ML-HSE06 predicts that tetragonal BiV₇Zr₈O₃₂ (P4̄2m, #111) has an estimated E_g of 2.11 eV. ML-HSE06 gives K2MnSn3O8 (R3m) an estimated E_g of 2.07 eV.